Estimates, from a fitted model

For each compound: ML-estimated Debye temperature [K]; ML-estimated enthalpy of formation from the elements [eV/at.]; ML-estimated thermal conductivity [W m⁻¹ K⁻¹]; ML-estimated bulk modulus [GPa]; ML-estimated volume per atom V₀ [Å³ per atom]
NbSe1.45S0.55, 230 -1.04 4.7 47.9 21.2
LuMg2, 270 -0.09 25 48.3 25.0
Bi5In4Ca5, 160 -0.61 11 36.7 30.0
Ca2SiH2O3, 490 -2.31 2.9 53 12.56
TmZrPd, 210 -0.64 11 97 21.8
LuW, 210 0.11 25 121 21.0
LaY2B2N (I4/mmm), 390 -0.91 11 99 17.87
GeRhY (F-43m, cubic), 340 -1.01 12 122 18.62
Ti2Mg2Sb2OF2 (I4/mmm, tetragonal), 310 -2.12 2.0 78 16.37
ScGaCaSe4, 240 -1.56 1.2 44.2 25.0
Fe4Sc5La4O22, 480 -3.09 2.9 147 12.31
Tb11Pd4Cd9, 200 -0.58 14 70 24.3
Zr2Sc2O7, 640 -3.79 2.5 180 11.97
LuPtCu4, 270 -0.38 33 145 14.31
Re2YPC, 350 -0.57 11 208 15.04
Ti1.6Co2Si1.4, 560 -0.73 11 188 12.87
Zr7Co3B8, 590 -0.82 20 191 12.39
LiV2As3O12 (P21/c), 460 -1.88 3.2 65 12.12
ZrAs1.58Se0.2925S0.0975 (P4/nmm), 360 -1.10 4.9 118 19.21
RhPb4Eu, 140 -0.41 10 52 26.1
PtZn3 (Pm-3m, cubic), 260 -0.41 63 128 14.40
AuLiMn2, 270 -0.24 16 79 15.22
Sn6Pd6Sm, 250 -0.66 13 109 19.66
Ni0.3999Rh0.5301Se, 260 -0.40 4.4 106 16.64
Zn0.93Ca0.07O (P6_3mc, hexagonal), 410 -1.89 10 132 12.34
CoLaAsSe, 290 -1.24 4.8 78 21.3
La(GaRu)2, 240 -0.50 14 117 18.56
CrAs0.1P0.9, 550 -0.58 5.8 131 12.99
Sr2Cu0.98Zn0.02O3, 440 -2.36 2.9 113 14.53
TiY, 280 -0.04 15 60 24.5
In0.08Co2.92O4, 520 -1.36 10 214 9.40
TaTeP (Immm), 250 -0.59 7.6 71 21.5